Surrogate-model predictions

| compound | functional | remark | work of separation [J/m2] |
|---|---|---|---|
| Hf-terminated HfB2(0001) covered by Pd(001) | surrogate r2SCAN+rVV10 | this method has passed no lab check, and failed one on pairs that react | 5.9 |
| Au(001) on ZrO2(111) (baddeleyite structure) | surrogate r2SCAN+rVV10 | this method failed a lab check: a work of adhesion's change between two substrates | 0.7 |
| film of Sc5Si3(10-10) [P6_3/mcm] on RhTe(10-10) [P6_3/mmc] | surrogate r2SCAN+rVV10 | - | 2.5 |
| film of Gd2BiO2(101) [I4/mmm] on Pt2Si(100) [I4/mmm] | surrogate r2SCAN+rVV10 | - | 1.6 |
| film of LaTe(100) [Fm-3m] on PtGe2(110) [Pnnm] | surrogate r2SCAN+rVV10 | - | 1.5 |
| film of TiSb2(110) [I4/mcm] on Mo3Si(110) [Pm-3n] | surrogate r2SCAN+rVV10 | - | 3.5 |
| I-42m Cu2CdSnTe4(101) on P-3m1 ZrS2(0001) | surrogate r2SCAN+rVV10 | - | 0.2 |
| film of Ba3SiO5(110) [I4/mcm] on AlInN2(100) [Pmc2_1] [wurtzite (11-20)] | surrogate r2SCAN+rVV10 | - | 2 |
| Imm2 Cu2GeTe3(101) on P21/m TaSe3(001) | surrogate r2SCAN+rVV10 | - | 0.5 |
| film of SiTe2(0001) [P-3m1] on Sb(01-15) [R-3m] | surrogate r2SCAN+rVV10 | - | 0.2 |
| film of PtGe(001) [Pnma] on PtP2(100) [Pa-3] | surrogate r2SCAN+rVV10 | this method failed a lab check: work of separation | 2.3 |
| film of La10Si8O3(10-10) [P6/mmm] on CdSnAs2(110) [I-42d] | surrogate r2SCAN+rVV10 | this method failed a lab check: work of separation | 1.4 |
| I4/mcm CoSn2(101) on P63/mmc Mg(10-11) | surrogate r2SCAN+rVV10 | - | 1.4 |
| film of TaN(100) [Fm-3m] on TeO3(12-32) [R-3c] | surrogate r2SCAN+rVV10 | this method failed a lab check: work of separation | 5.3 |
| film of LiGa(111) [Fd-3m] on Tl2PtCl6(111) [Fm-3m] | surrogate r2SCAN+rVV10 | this method failed a lab check: work of separation | 1.4 |
| film of Bi2O2S(021) [Pnnm] on Ba2PCl(0001) [R-3m] | surrogate r2SCAN+rVV10 | - | 0.3 |